Values estimated by a neural network for possibly hypothetical materials (not calculations)

When CoN3W [R-3, #148] is calculated with ML-TASK, the estimated band gap is 0.60 eV. We ran ML-DFT-r2SCAN on Li12Ag6Zn [Cmmm] and found that its formation energy is -0.11 eV/atom. When the PbTiO3/BiAl0.25Sc0.75O3 heterojunction on AgNbO3(001) is calculated with an ML model of a dielectric-dependent hybrid + SOC (remark: this method failed a lab check), the hole barrier from the first layer into the second is 0.13 eV. When Be2AlPN4 [P21/c] is calculated with ML-DFT-r2SCAN, the formation energy is -1.26 eV/atom.